Estimates, from a fitted model

# ML-estimated bulk modulus [GPa]
AlAs$_{3}$O$_{9}$ 47.1
Y2Zn2SnO7 153
hafnium bromide (HfBr) 44.0
tungsten boride (WB$_{12}$) 252
Sb$_{3}$N$_{5}$ 59
P21/c LiSnH4NO2 18.2
TbRu4Si12 (terbium ruthenium silicide) 174
magnesium iron oxide (Mg$_{0.08}$Fe$_{0.92}$O) 160
HgB$_{2}$S$_{4}$ 41.6
Zn0.93Mn0.07Se 64
gallium iridium oxide (Ga$_{2}$Ir$_{2}$O$_{7}$) 246
FeNiPd2 179
iron dysprosium hydride (Fe$_{10}$DyH$_{2}$) 141
Al$_{2}$Si$_{0.935}$O$_{5.4}$F$_{0.6}$H$_{0.408}$ 165
aluminum silicide (Al$_{15}$Si$_{4}$) 83
ZnBaSbH 41.4
SeS$_{3}$ 10.5
Pbca GeOs 194
P6$_{3}$/mmc AlNb$_{6}$SiC$_{4}$ 209
lutetium ruthenium oxide (Lu$_{2}$Ru$_{2}$O$_{7}$) 207
Fm-3m CrCNi 227
Al-Pt compound Al$_{1.97}$Pt$_{2.03}$ (Pm$\bar{3}$m) 199
Zr-Rh compound ZrRh$_{2}$ 205
Cmc2$_{1}$ H$_{2}$Ge$_{2}$Ni$_{4}$O$_{9}$ 108
Ga$_{2}$BAs$_{3}$O$_{12}$ 46.8
GdPd0.9Rh2.1B0.35 169
C2/m CeCCl 46.3
Be$_{3}$Ca$_{2}$Ba$_{3}$Si$_{5}$N$_{12}$ 132
Au$_{6}$Pd$_{2}$InCd$_{2}$Sr$_{2}$ 90
La-Al-Pd compound LaAl$_{2}$Pd$_{5}$ 132
sodium strontium nickel fluoride (NaSrNi$_{2}$F$_{7}$) (Fd$\bar{3}$m) 74
potassium thallium selenide (KTlSe$_{2}$) 20.8